ML estimates for real and hypothetical materials.

When NaLi2NbSi4O12 in P-1 is calculated with ML-HSE06, the estimated electronic band gap is 5.67 eV. We ran ML-HSE06 on Na<sub>3</sub>CdBr<sub>5</sub> in P2<sub>1</sub> and found that its estimated electronic band gap is 4.27 eV. When Cs<sub>3</sub>TlSe<sub>16</sub> in Fd-3 is calculated with ML-HSE06, the estimated electronic band gap is 1.63 eV. When (PF3)(SF4) in Pc is calculated with ML-HSE06, the estimated electronic band gap is 7.10 eV. When Rb<sub>2</sub>ZnGeSe<sub>4</sub> in I-42m is calculated with ML-HSE06, the estimated electronic band gap is 2.73 eV. When Ag2SnV3S6 in P-62m is calculated with ML-HSE06, the estimated electronic band gap is 0.00 eV. When Mg<sub>24</sub>As<sub>3</sub>P<sub>12</sub>N in I-4m2 is calculated with ML-G0W0 with spin-orbit coupling, the estimated electronic band gap is 2.40 eV. We ran ML-HSE06 on Na<sub>2</sub>HgCl<sub>2</sub>F<sub>2</sub> in C2/m and found that its estimated electronic band gap is 4.27 eV. When Ba<sub>2</sub>AlTaS<sub>6</sub> in R-3m is calculated with ML-HSE06, the estimated electronic band gap is 0.82 eV. We ran ML-HSE06 on Co<sub>2</sub>Mg<sub>3</sub> in R-3m and found that its estimated electronic band gap is 0.00 eV. When BaScFeO<sub>4</sub> in I4mm is calculated with ML-HSE06, the estimated electronic band gap is 3.51 eV. When BiPS in P2<sub>1</sub>3 is calculated with ML-HSE06, the estimated electronic band gap is 1.32 eV.